Within ML-r²SCAN with HSE06's shift, a-(Al2O3)0.695(HfO2)0.186(SrO)0.119 (remark: a learned potential made the glass; this method failed a lab check) is found to have an estimated Tauc gap of 5.85 eV.